Surrogate-model predictions

zinc-blende CdTe in F-43m, P_Cd-Na_i pair / estimated HSE06 / binding energy at E_F = the conduction band's bottom 0.61 eV
diamond, interstitial Be next to interstitial Be / estimated HSE06 (remark: shallow levels aren't counted) / transition level for +1/0 relative to the VBM 3.41 eV
diamond cubic Si in Fd-3m, Si interstitial beside an extra, interstitial Ni atom / estimated HSE06 / binding energy, neutral complex from neutral partners 0.79 eV
β-Si3N4, Na_i interstitial beside Sn at a Si site / surrogate HSE06 / stabilization energy of the pair in Sn_Si(-2) + Na_i(+1) → Sn_Si–Na_i(-1) 1.85 eV
zircon, ZrSiO4, Cl_O-Zr_Si complex / estimated HSE06 / binding energy (positive if they attract) (Cl_O(0) + Zr_Si(0) → Cl_O–Zr_Si(0)) 0.71 eV
monoclinic ZrO2, nearest-neighbour pair of an empty O lattice site and a vacant O site / estimated HSE06 (remark: shallow levels aren't counted) / energy of the 0/-1 transition above the valence band top 4.79 eV
α-Al2O3, Hf occupying one Al site and the Ca_Al substitutional defect side by side / ML-HSE06 / energy released by the reaction Ca_Al(-1) + Hf_Al(-1) → Ca_Al–Hf_Al(-2) -0.01 eV
MgO, Cd in interstitial configuration in the +2 charge state, rock-salt / surrogate HSE06 / migration enthalpy 0.95 eV